Properties predicted by machine learning for materials that may not exist (not first-principles results)

crystal, method, remark, estimated Tauc band gap [eV]
amorphous Si54Ba21Ti17Pb8 oxide, ML-r2SCAN with HSE06's shift, a learned potential made the glass; this method failed a lab check, 4.38
non-crystalline magnesium silicon lithium oxide (Mg₀.₄₉Si₀.₃₆Li₀.₁₅O₁.₂₈₅), ML-r2SCAN with HSE06's shift, a learned potential made the glass; this method failed a lab check, 5.59
amorphous Zr50Al43Ti7 oxide, ML-r2SCAN with HSE06's shift, a learned potential made the glass; this method failed a lab check, 4.59
amorphous Ge25Sb17Te16Se42, ML-r2SCAN with HSE06's shift, a learned potential made the glass; this method failed a lab check, 0.97
"non-crystalline Se-Ge-Te-Sb (23 at.% Ge, 23 at.% Te and 4 at.% Sb, balance Se)", ML-r2SCAN with HSE06's shift, a learned potential made the glass; this method failed a lab check, 1.16
amorphous Hf74Al17Fe9 oxide, ML-r2SCAN with HSE06's shift, a learned potential made the glass; this method failed a lab check, 4.71
amorphous Ge24Sb10As4Se62, ML-r2SCAN with HSE06's shift, a learned potential made the glass; this method failed a lab check, 1.54
amorphous 52.8Y2O3-35.8B2O3-11.3SiO2 (mol%), ML-r2SCAN with HSE06's shift, a learned potential made the glass; this method failed a lab check, 6.14
non-crystalline Si₂₃.₄Y₉.₈Al₄.₅O₄₉.₈N₁₂.₄, ML-r2SCAN with HSE06's shift, a learned potential made the glass; this method failed a lab check, 5.28
amorphous Si79Zr9Ge8Mg4 oxide, ML-r2SCAN with HSE06's shift, a learned potential made the glass; this method failed a lab check, 6.11
non-crystalline Mg₃₇.₃Sr₂₁O₈.₈N₃₃, ML-r2SCAN with HSE06's shift, a learned potential made the glass; this method failed a lab check, 2.33
non-crystalline Si-Mg-Ca-O (cation ratio Si:Mg:Ca = 86:9:5), ML-r2SCAN with HSE06's shift, a learned potential made the glass; this method failed a lab check, 7.06